# A fitted model's guesses for known or invented materials (not simulated directly)

According to ML-r2SCAN, intermetallic TaIn2Al3 (space group C2/m) has a plasma frequency ωp of 3.6 eV.